Within ML-r2SCAN meta-GGA, Ba2AgAu7 (Cm) is found to have an optical reflectivity R at 633 nm of 54 %.
Al1 Pd4 Sc2 Tb1 (R3̄m) was studied in ML-r2SCAN meta-GGA, where its optical reflectivity R at 633 nm equals 58 %.
Within ML-r2SCAN meta-GGA, Ni1 Ru4 Sc10 (P6₃/mmc) is found to have an optical reflectivity R at 633 nm of 54 %.
Al3 Ge2 Pr2 (C2/m) was studied in ML-r2SCAN meta-GGA, where its optical reflectivity R at 633 nm equals 57 %.
Cs4 Ga3 Pt4 (C2) was studied in ML-r2SCAN meta-GGA, where its optical reflectivity R at 633 nm equals 40 %.
Within ML-r2SCAN meta-GGA, GdPt2In5Sn2 (I4/mmm) is found to have an optical reflectivity R at 633 nm of 63 %.
Ag2 Pd5 Rh5 (C2/m) was studied in ML-r2SCAN meta-GGA, where its optical reflectivity R at 633 nm equals 74 %.
Within ML-r2SCAN meta-GGA, SrCa8Rh2 (C2/m) is found to have an optical reflectivity R at 633 nm of 59 %.